Estimated by a model fitted to DFT

Task: estimate the estimated r2SCAN meta-GGA result for Zr interstitial migration in diamond-cubic Si (q = +1).
Answer: migration barrier 2.37 eV

Task: estimate the estimated r2SCAN meta-GGA result for Sb interstitial migration in cuprite Cu2O (q = +5).
Answer: migration barrier 1.38 eV

Q: What does estimated HSE06 hybrid DFT give for N interstitial migration in monoclinic HfO2 (q = -1)?
A: The migration barrier is 2.23 eV.

Task: estimate the surrogate r2SCAN meta-GGA result for Ge interstitial migration in wurtzite BeO (q = +2).
Answer: migration barrier 1.67 eV